Approximate values from a learned model for known or invented materials (not simulated directly):

According to ML-r²SCAN, FeMoW [No. 74] has a log moment slope with log volume of 2.04.
At the ML-r²SCAN level, Mn2GeO4 [Pnma] shows a log moment slope with log volume of 0.08.
According to ML-r2SCAN+U, GaNiLa₂O₆ [No. 14] has a log moment slope with log volume of 1.22.
At the ML-r2SCAN+U level, Mn3Sb(AsO4)6 [R3] shows a log moment slope with log volume of 0.32.
According to ML-r²SCAN, IrNiCo₃VTi₁₃ [No. 47] has a log moment slope with log volume of 3.96.
At the ML-r²SCAN level, NiFeHf₄B₂ [No. 6] shows a log moment slope with log volume of 3.04.
According to ML-r²SCAN, Ag₃Rh₂CoZr₂La [No. 38] has a log moment slope with log volume of 1.41.
At the ML-r2SCAN+U level, La2NiIrO6 [P-1] shows a log moment slope with log volume of 0.14.
At the ML-r²SCAN level, RuNiHo₂La [No. 111] (remark: 4f moments left out) shows a log moment slope with log volume of 4.16.
At the ML-r²SCAN level, IrPtRaO₆ [No. 1] shows a log moment slope with log volume of 0.23.
At the ML-r2SCAN+U level, Ag2NiAlF7 [Imma] shows a log moment slope with log volume of -0.01.
At the ML-r²SCAN level, AuHgGa₈Mn [No. 139] shows a log moment slope with log volume of 1.16.